crystal & symmetry & system & method & migration barrier [eV] \\
\hline
copper manganese oxide (Cu$_{11}$Mn$_{13}$O$_{32}$) & C2/m, #12 & migration of the O vacancy, path: the easiest & ML-r2SCAN on a learned potential's paths & 0.93 \\
ZnNb$_7$ intermetallic & Im$\bar{3}$m, #229 & migration of the Nb vacancy, path: the easiest & ML-r2SCAN on a learned potential's paths & 0.53 \\
silver indium oxide (AgInO$_2$) & R$\bar{3}$m, #166 & Ag diffusing interstitially, path: the easiest & ML-r2SCAN on a learned potential's paths & 0.01 \\
Ba$_2$Mn$_2$SSe$_2$F$_2$ & I4/mmm, #139 & Ba diffusing interstitially, ion charge: 2, path: the easiest & ML-HSE06 on a learned potential's paths & 0.74 \\
Ba$_2$Ag$_2$SeSF$_2$ & P4mm, #99 & migration of the Ag vacancy, ion charge: 1, path: the easiest & ML-r2SCAN on a learned potential's paths & 0.12 \\
CoC$_6$N$_6$H$_3$ & P$\bar{3}$1m, #162 & migration of the H vacancy, ion charge: 2, path: the easiest & ML-r2SCAN on a learned potential's paths & 1.03 \\
gold gallium oxide (AuGa$_3$O$_6$) & P2$_1$/c, #14 & migration of the Ga vacancy, ion charge: 1, path: the easiest & ML-HSE06 on a learned potential's paths & 1.50 \\
yttrium palladium ruthenium oxide (YPdRuO$_5$) & Pbam, #55 & Pd diffusing interstitially, path: the easiest & ML-r2SCAN+rVV10 on a learned potential's paths & 0.40 \\